These calculated values have been blurred a little, so none is exact

With approximate HSE06, we obtain for Al migration by the interstitial mechanism in HfSiO4 [I41/amd] (zircon-type, charge +1) a migration energy (Em) for three-dimensional transport of 1.4 eV.

Calculations on diffusion of interstitial sodium in hexagonal La₂O₃ [P3̄m1, #164] (singly positive) with approximate r²SCAN yield a migration barrier within the (0 0 1) plane of 1.07 eV.